# Estimates from a network trained on simulations for possibly hypothetical materials

We ran ML-DFT-r2SCAN on NaMgCd2TeBi (P21/m) and found that its predicted energy band gap is 0.03 eV.
We ran ML-DFT-r2SCAN on Bi$_2$O$_6$RbSb (R3, #146) and found that its predicted energy band gap is 3.27 eV.